Predictions of a model fitted to DFT for possibly hypothetical materials (not simulated directly).

[ML-r²SCAN+U shifted to the HSE06 gap] La2CrSbO6 [Fm-3m, #225]: direct absorption at 589 nm = 0.0 per μm
[ML-r²SCAN+rVV10 shifted to the HSE06 gap] Rb2SiOS2 [C2/m, #12]: direct absorption at 589 nm = 0.0 per μm
[ML-r²SCAN+rVV10 shifted to the HSE06 gap] NiIn2(NH3)2(CN)4 [C2/c]: direct absorption at 589 nm = 0.0 per μm
[ML-r²SCAN+rVV10 shifted to the HSE06 gap] Ba5N4 [Cmce, #64]: direct absorption at 589 nm = 7.4 per μm
[ML-r²SCAN shifted to the HSE06 gap] NaLa5S8 [I-4, #82]: direct absorption at 589 nm = 0.0 per μm
[ML-r²SCAN shifted to the HSE06 gap] Ca2InAlO5 [Cmc2_1, #36]: direct absorption at 589 nm = 0.0 per μm
[ML-r²SCAN shifted to the HSE06 gap + SOC] Ta2Bi3SbO12 [I4_1/amd, #141]: direct absorption at 589 nm = 0.0 per μm
[ML-r²SCAN shifted to the HSE06 gap] Li2ZnTiO4 [I-4, #82]: direct absorption at 589 nm = 0.0 per μm